Approximate values from a learned model (not calculations)

When trigonal TbAl<sub>2</sub>C<sub>2</sub> (terbium aluminum carbide) (P-3m1) is calculated with ML-r²SCAN, the shear modulus is 128 GPa.
When tetragonal intermetallic Rh<sub>5</sub>InGa (P4/mmm) is calculated with ML-r²SCAN, the plasma frequency ω<sub>p</sub> is 4.62 eV.
When monoclinic NaAgZrS<sub>3</sub> (sodium silver zirconium sulfide) (P2<sub>1</sub>/m) is calculated with ML-r²SCAN+rVV10 (remark: without LO-TO splitting), the top zone-centre optical mode is 328 1/cm.
We ran ML-r²SCAN on SmBi2O4Br (P4/mmm) and found that its low-frequency dielectric constant is 25.9.
When orthorhombic Ba<sub>16</sub>La<sub>2</sub>CdClO<sub>16</sub> (Pmn2<sub>1</sub>) is calculated with ML-r²SCAN, the predicted bandgap is 0.00 eV.
We ran ML-HSE06 on Al at the Zn position in rhombohedral Zn<sub>2</sub>Ti<sub>3</sub>O<sub>8</sub> (zinc titanium oxide) (R-3m) (remark: further charges may be stable) and found that its (+/0) thermodynamic transition level above the valence band edge is 3.69 eV.
When the Co(0001)/Al-terminated Ta<sub>2</sub>AlC(0001) (211 MAX structure) interface is calculated with ML-r²SCAN+rVV10 (remark: this method failed a lab check), the separation work is 4.13 J m⁻².
We ran ML-PBEsol on tetragonal Na<sub>2</sub>ZnSiTe<sub>4</sub> (I-4) and found that its predicted bandgap is 1.51 eV.
We ran ML-r²SCAN on a learned potential's paths on Fe migration by the interstitial mechanism in GaFe3P4 (P-43m) (charge: 3, path: the easiest) and found that its migration energy ΔE<sub>m</sub> is 1.20 eV.
We ran ML-r²SCAN on a learned potential's paths on diffusion of interstitial Ga in orthorhombic intermetallic IrGa<sub>2</sub> (Pnnm) (path: the easiest) and found that its migration energy ΔE<sub>m</sub> is 0.44 eV.
We ran ML-r²SCAN+rVV10 on the Au(111)/BaO(001) (rock salt structure) interface (remark: this method failed a lab check) and found that its separation work is 0.80 J m⁻².
When Pm-3m HoHg(110)/I4/mmm Sr<sub>4</sub>P<sub>2</sub>O(001) is calculated with ML-r²SCAN+rVV10 with HSE06 band edges (remark: this method failed a lab check; 4f levels left out), the barrier height Φ<sub>Bn</sub> is 0.11 eV.